Surrogate-model predictions

Task: estimate the surrogate r2SCAN+rVV10 result for Pd4S (001) (P-421c) grown on Pd (100) (Fm-3m).
Answer: work of separation 3.24 J/m2

Task: estimate the surrogate r2SCAN+rVV10 result for BaBiO3 (010) (C2/m) grown on LaYO3 (001) (Pnma).
Answer: work of separation 1.79 J/m2

Task: estimate the surrogate r2SCAN+rVV10 result for TaN (10-11) (P-6m2) grown on Pt2Si (100) (I4/mmm).
Answer: work of separation 3.93 J/m2

Task: estimate the surrogate r2SCAN+rVV10 result for Co2MnSi (111) (Fm-3m) grown on C (0001) (P63/mmc).
Answer: work of separation 1.04 J/m2

Task: estimate the surrogate r2SCAN+rVV10 result for SrHg (100) (Pm-3m) grown on Ba2TiO4 (001) (P21/c) (remark: this method failed a lab check: work of separation).
Answer: work of separation 0.78 J/m2

Q: What does surrogate r2SCAN+rVV10 give for P-3m1 Sm2O2S(01-11) on R3c BiFeO3(11-20)?
A: The work of separation is 1.44 J/m2.

Task: estimate the surrogate r2SCAN+rVV10 result for P63/mmc Pt2Si3(10-10) on Cmcm HfSi2(010).
Answer: work of separation 3.08 J/m2

Q: What does surrogate r2SCAN+rVV10 give for Pnma NiSi(111) on Fm-3m Ag(111)?
A: The work of separation is 2.23 J/m2.

Task: estimate the surrogate r2SCAN+rVV10 result for Cccm SrGa2Te4(110) on P63/mmc WSe2(0001).
Answer: work of separation 0.21 J/m2

Q: What does surrogate r2SCAN+rVV10 give for CoSi2 (110) (Fm-3m) grown on Rh2O3 (100) (Pbcn) (remark: this method failed a lab check: work of separation)?
A: The work of separation is 3.18 J/m2.

Task: estimate the surrogate r2SCAN+rVV10 result for Al (111) (Fm-3m) grown on AuZn (111) (Pm-3m).
Answer: work of separation 2.24 J/m2

Q: What does surrogate r2SCAN+rVV10 give for LaSb (100) (Fm-3m) grown on BP (111)B (F-43m) (remark: this method failed a lab check: work of separation)?
A: The work of separation is 1.18 J/m2.

Q: What does surrogate r2SCAN+rVV10 give for P-62m CaAgAs(10-10) on Pnma ScAlO3(110)?
A: The work of separation is 1.17 J/m2.

Task: estimate the surrogate r2SCAN+rVV10 result for TmAu (100) (Pm-3m) grown on CaMoO4 (112) (I41/a) (remark: this method failed a lab check: work of separation).
Answer: work of separation 1.98 J/m2

Task: estimate the surrogate r2SCAN+rVV10 result for Nb3Te (100) (Pm-3n) grown on CsO (010) (Immm) (remark: this method failed a lab check: work of separation).
Answer: work of separation 1.57 J/m2

Q: What does surrogate r2SCAN+rVV10 give for the Nb (110)–RhSi (110) interface (remark: this method has passed no lab check, and failed one on pairs that react)?
A: The work of separation is 3.95 J/m2.

Task: estimate the surrogate r2SCAN+rVV10 result for Pnma BiCuS2(100) on Fm-3m Li2S(111).
Answer: work of separation 0.46 J/m2

Task: estimate the surrogate r2SCAN+rVV10 result for CuTe (001) (Pmmn) grown on MgGeP2 (001) (I-42d) (remark: this method failed a lab check: work of separation).
Answer: work of separation 0.3 J/m2

Task: estimate the surrogate r2SCAN+rVV10 result for Nb5Te4 (110) (I4/m) grown on ZrN (100) (Fm-3m).
Answer: work of separation 1.05 J/m2

Task: estimate the surrogate r2SCAN+rVV10 result for Ta2Si (211) (I4/mcm) grown on InGaSb2 (100) (P-4m2) [zincblende (110)] (remark: this method failed a lab check: work of separation).
Answer: work of separation 1.97 J/m2

Q: What does surrogate r2SCAN+rVV10 give for Fm-3m Al(110) on P-3m1 Ba5Nb4O15(0001) (remark: this method failed a lab check: work of separation)?
A: The work of separation is 0.7 J/m2.

Task: estimate the surrogate r2SCAN+rVV10 result for I4/mmm Pt2Si(100) on Cmce LaOS(111) (remark: this method failed a lab check: work of separation).
Answer: work of separation 0.99 J/m2

Q: What does surrogate r2SCAN+rVV10 give for P6222 NbSi2(10-10) on Pmc21 ScAlN2(010) [wurtzite (10-10)] (remark: this method failed a lab check: work of separation)?
A: The work of separation is 3 J/m2.

Task: estimate the surrogate r2SCAN+rVV10 result for InTaO4 (010) (P2/c) grown on NiTiO3 (10-11) (R-3).
Answer: work of separation 1.33 J/m2

Task: estimate the surrogate r2SCAN+rVV10 result for Cmcm CaPtO3(010) on Pmc21 AlGaN2(010) [wurtzite (10-10)].
Answer: work of separation 1.21 J/m2

Q: What does surrogate r2SCAN+rVV10 give for TbZn (110) (Pm-3m) grown on SrSi6N8 (100) (Imm2) (remark: this method failed a lab check: work of separation)?
A: The work of separation is 2.55 J/m2.

Q: What does surrogate r2SCAN+rVV10 give for LuPd (111) (Pm-3m) grown on Hf (10-10) (P63/mmc)?
A: The work of separation is 3.13 J/m2.

Task: estimate the surrogate r2SCAN+rVV10 result for Pnma Sr2Si(010) on R-3 Y6WO12(10-11).
Answer: work of separation 1.73 J/m2

Task: estimate the surrogate r2SCAN+rVV10 result for InTe (110) (Fm-3m) grown on NbSe3 (001) (P21/m).
Answer: work of separation 0.51 J/m2

Task: estimate the surrogate r2SCAN+rVV10 result for Ni(001) on HfN(001) (rock salt structure) (remark: this method has passed no lab check, and failed one on pairs that react).
Answer: work of separation 3.75 J/m2

Q: What does surrogate r2SCAN+rVV10 give for Ag (111) (Fm-3m) grown on MoN (10-11) (P63mc)?
A: The work of separation is 2.14 J/m2.

Task: estimate the surrogate r2SCAN+rVV10 result for YbPd (110) (Pm-3m) grown on SiO2 (10-11) (P3221) (remark: this method failed a lab check: work of separation).
Answer: work of separation 2.85 J/m2